ML-r2SCAN predicts that amorphous Sb62Mg38 oxide (remark: a learned potential made the glass) has a low-frequency dielectric constant of 12.8. ML-r2SCAN predicts that a-Si<sub>0.49</sub>La<sub>0.19</sub>Hf<sub>0.19</sub>Ta<sub>0.13</sub>O<sub>x</sub> (remark: a learned potential made the glass) has a low-frequency dielectric constant of 10.8. ML-r2SCAN gives amorphous Ge32Te45Se23 (remark: a learned potential made the glass) a low-frequency dielectric constant of 18.6. ML-r2SCAN gives a-Mg-Si-La-B-O-N (cation ratio Mg:Si:La:B = 36:33:21:10, N/(N+O) = 0.48) (remark: a learned potential made the glass) a low-frequency dielectric constant of 13.5. ML-r2SCAN gives a-Ge–Sb–S (10 at.% Ge, 75 at.% Sb and 15 at.% S) (remark: a learned potential made the glass) a low-frequency dielectric constant of 38.0. ML-r2SCAN gives a-In–Ge–Te–S (15 at.% In, 51 at.% Ge, 13 at.% Te and 21 at.% S) (remark: a learned potential made the glass) a low-frequency dielectric constant of 27.3. ML-r2SCAN gives a-Si<sub>0.56</sub>Ca<sub>0.25</sub>Al<sub>0.19</sub>O<sub>x</sub> (remark: a learned potential made the glass) a low-frequency dielectric constant of 6.77. ML-r2SCAN predicts that a-TeHfO<sub>x</sub> (Te:Hf = 53:47) (remark: a learned potential made the glass) has a low-frequency dielectric constant of 16.9. ML-r2SCAN gives a-Sn<sub>0.64</sub>Zn<sub>0.28</sub>Si<sub>0.08</sub>O<sub>x</sub> (remark: a learned potential made the glass) a low-frequency dielectric constant of 13.8. ML-r2SCAN gives a-Ta<sub>0.32</sub>Si<sub>0.28</sub>Zr<sub>0.24</sub>Ti<sub>0.16</sub>O<sub>x</sub> (remark: a learned potential made the glass) a low-frequency dielectric constant of 14.0. ML-r2SCAN predicts that amorphous Mo81Hf19 oxide (remark: a learned potential made the glass) has a low-frequency dielectric constant of 12.5. ML-r2SCAN gives a-In<sub>0.61</sub>Sn<sub>0.21</sub>Si<sub>0.09</sub>Zn<sub>0.09</sub>O<sub>x</sub> (remark: a learned potential made the glass) a low-frequency dielectric constant of 14.7. ML-r2SCAN predicts that amorphous Sn63Zn31In6 oxide (remark: a learned potential made the glass) has a low-frequency dielectric constant of 14.7. ML-r2SCAN predicts that a-Hf<sub>0.5</sub>La<sub>0.35</sub>Zr<sub>0.15</sub>O<sub>x</sub> (remark: a learned potential made the glass) has a low-frequency dielectric constant of 22.1. ML-r2SCAN predicts that amorphous Zn43Al38In19 oxide (remark: a learned potential made the glass) has a low-frequency dielectric constant of 11.5. ML-r2SCAN predicts that a-ZrAlO<sub>x</sub> (Zr:Al = 87:13) (remark: a learned potential made the glass) has a low-frequency dielectric constant of 22.2.